Estimates for ideal, clean interfaces

At the ML-r2SCAN+rVV10 level, Pm-3m LaZn(100) on Pnma TiB(001) shows a work of separation of 3.1 J/m².

At the ML-r2SCAN+rVV10 level, Pna21 MgSiN2(100) on I41/a CaMoO4(101) shows a work of separation of 1.45 J/m².

At the ML-r2SCAN+rVV10 level, V(110) on Cu<sub>2</sub>O(111) (remark: this method failed a lab check: a work of adhesion's change between two substrates) shows a work of separation of 4.11 J/m².

According to ML-r2SCAN+rVV10, an YB<sub>2</sub>(10-10)/Sc<sub>5</sub>Si<sub>3</sub>(0001) stack has a work of separation of 4.59 J/m².

At the ML-r2SCAN+rVV10 level, a TiSe<sub>2</sub>(0001)/TaNi<sub>2</sub>(110) stack shows a work of separation of 1.74 J/m².

At the ML-r2SCAN+rVV10 level, Fm-3m YSe(100) on P4/nmm LaCuOSe(102) (remark: this method failed a lab check: work of separation) shows a work of separation of 1.15 J/m².

At the ML-r2SCAN+rVV10 level, a t-HfO<sub>2</sub>(100)/KrF<sub>2</sub>(112) stack shows a work of separation of 0.87 J/m².

At the ML-r2SCAN+rVV10 level, an AlN(11-20)/InTaO<sub>4</sub>(010) stack shows a work of separation of 2.86 J/m².